Calculated results with some random noise added

approximate DFT (r2SCAN) gives Na diffusing interstitially in rhombohedral Al$_2$O$_3$ [R$\bar{3}$c, No. 167] (corundum, singly positive) a migration barrier in the (0 0 1) plane of 2.73 eV.